Approximate values from a learned model for real and hypothetical materials

formula & symmetry & system & method & remark & result \\
\hline
AlN(10-10)/Ti$_3$AlC$_2$ interface & - & - & ML-r2SCAN with HSE06 band edges & this method failed a lab check & n-type Schottky barrier 2.40 eV \\
1L-ZrS$_3$ supported on Cu(111) & - & - & ML-r2SCAN+rVV10 & - & unrelaxed work of separation W$_{sep}$ 1.50 J m⁻² \\
tetragonal Rh$_4$Ni$_2$Au$_2$B & I4/mmm, #139 & - & ML-DFT-r2SCAN & - & plasma frequency 4.39 eV \\
FeRh & Pm-3m & (110) surface & ML-DFT-r2SCAN & - & electron work function 4.80 eV \\